At the ML-HSE06 level, Hf<sub>4</sub>TiIrO<sub>12</sub> in No. 1 shows an electronic contribution to the dielectric constant of 5.12.
At the ML-HSE06, on the structure from r²SCANh level, HfCoCu4AuS6 in R3 shows an ε<sub>∞</sub> (HSE06) of 8.1.